{"formula": "Fe5Co24", "sg": "I-43m", "xc": "ML-r²SCAN", "shear modulus [GPa]": 70}
{"formula": "RhSeO4·5H2O", "sg": "P-1", "xc": "ML-HSE06", "ion-clamped dielectric constant": 2.7}
{"formula": "BaLa2F8", "sg": "R-3m", "xc": "ML-HSE06", "ion-clamped dielectric constant": 2.5}
{"formula": "MgNi4Rh(111) surface", "sg": "F-43m", "xc": "ML-r²SCAN", "work function [eV]": 4.4}
{"formula": "Heusler Co2MnGe(110) surface", "xc": "an ML model of the study of adsorption in HSE06+D4 (starting from r2SCAN's structures)", "Cl adsorption energy (HSE06+D4) [eV]": -1.9}
{"formula": "interface of PbTi0.25Zr0.75O3 with potassium tantalate (substrate: BaSnO3(001))", "xc": "an ML model of a dielectric-dependent hybrid + SOC", "remark": "this method failed a lab check", "conduction band discontinuity ΔE_c (positive if higher in the second layer) [eV]": -0.5}
{"formula": "interface of In0.8125Al0.125Ga0.0625As with In0.6875Al0.3125As0.875Sb0.125 (substrate: ZnSe0.75Te0.25(110))", "xc": "ML-HSE06 + SOC", "remark": "this method failed a lab check", "conduction band discontinuity ΔE_c (positive if higher in the second layer) [eV]": 0.2}
{"formula": "tetragonal scandium vanadate (101) grown on tetragonal CuBSe2(101), coincidence cell 2", "xc": "ML-r2SCAN+rVV10", "remark": "this method failed a lab check", "work of separation per unit area [J/m²]": 0.7}
{"formula": "yttrium silicon oxide glass (Si/(Y+Si) = 0.42)", "xc": "ML-HSE06", "remark": "a learned potential made the glass", "predicted energy gap including band tails [eV]": 5.6}
{"formula": "F-43m ZnSe(110) on Fddd SrN6(011)", "xc": "ML-r2SCAN+rVV10", "remark": "this method failed a lab check", "work of separation per unit area [J/m²]": 0.5}
{"formula": "ordered Mg0.8Hg0.2Te(10-10) surface", "sg": "P3m1", "xc": "ML-r2SCAN+rVV10", "IP [eV]": 5.7}
{"formula": "TlScO2", "sg": "R-3m", "xc": "ML-r2SCAN+rVV10", "formation energy from the elements [eV per atom]": -2.6}
{"formula": "P-3m1 BaMg2As2(10-11) on P4/nmm Bi2OS2(001)", "xc": "ML-r2SCAN+rVV10", "remark": "this method failed a lab check", "work of separation per unit area [J/m²]": 0.6}
{"formula": "FeGaSi", "sg": "I4mm", "case": "(110) surface", "xc": "ML-RPBE", "E_ads(O) from RPBE [eV]": 0.0}
{"formula": "Ca4ScTi2Cu14Sn", "sg": "Cmmm", "xc": "ML-r²SCAN", "formation energy from the elements [eV per atom]": -0.1}
{"formula": "Se-Sb-S-Ge glass (23 at.% Sb, 17 at.% S and 16 at.% Ge, balance Se)", "xc": "ML-HSE06", "remark": "a learned potential made the glass", "predicted energy gap excluding band tails [eV]": 2.3}